About these data: all values are estimated by a machine-learned model of the named method and are neither calculated nor measured. Some random noise has been added.

Surrogate r2SCAN predicts the interfacial dopant segregation energy for Al at a site normally held by Si placed at the RhSi (FeSi type)-on-Si(110) interface (remark: an idealized interface) to be -1.43 eV.
Modelling the HfZn2/Si(001) interface with the Cl interstitial (remark: an idealized interface) with surrogate r2SCAN, one finds that the interfacial segregation energy is about -2.2 eV.
Here the segregation energy per dopant atom for a single Zr interstitial at the interface of Si(110) with an overlayer of Ni2Ge (Co2Si type) (remark: an idealized interface) is given by surrogate r2SCAN as -2.6 eV.
Our surrogate r2SCAN estimate of the segregation energy per atom (most stable interface position minus a position inside the semiconductor) for Si substituting for Ge where V3Pt (relaxed from COD 1538794) meets Ge(110) (remark: an idealized interface) is -0.3 eV.
Entry for B at an interstitial site where amorphous Zr0.8Sc0.2O1.9 meets Ge(001) (remark: an idealized interface; a learned potential made the glass): surrogate r2SCAN dopant segregation energy (best interface site relative to the semiconductor interior, negative if the interface is preferred) = -5.3 eV.
Next is one Cl atom in an interstitial position at the YGe/Si(001) interface (remark: an idealized interface), where surrogate r2SCAN puts the segregation energy (energy change on moving the dopant from inside the semiconductor to its most stable interface site) at about -3.25 eV.
The best-site segregation energy (interface minus semiconductor interior) that surrogate r2SCAN assigns to an interface between Yb3Ge5 and Ge(001) containing substitutional B (remark: an idealized interface) is -0.29 eV.
What does surrogate r2SCAN give for the segregation energy (negative when the best interface site is more stable than a site inside the semiconductor) of YZn on Si(001) with the B interstitial at the interface (remark: an idealized interface)? -4.0 eV.
Our surrogate r2SCAN estimate of the interface segregation energy for the Yb3Ge5/Ge(001) interface with the Au_i defect (remark: an idealized interface) is -2.9 eV.
